Estimated by a model fitted to DFT

Compound, Functional, Remark, Interfacial work of separation [J/m2]
interface between Sb (0001) and LaB6 (111), ML-r²SCAN+rVV10, "this method has passed no lab check, and failed one on pairs that react", 0.54